Calculated results with some random noise added

| formula | case | functional | binding energy (positive if they attract) (Fermi level at the valence band's top) [eV] |
|---|---|---|---|
| α-quartz SiO2 | F on O's site next to Hf on Si's site | approximate HSE06 | 0.78 |